Crystal  Symmetry  Case  Method  Ionization potential (IP) [eV]
Sr3Ca6Ta18H6O43  P2_1, #4  (001) slab  ML-r²SCAN+rVV10  3.60
Ag2CrO4  I-42m  (103) surface  ML-r²SCAN+rVV10  6.46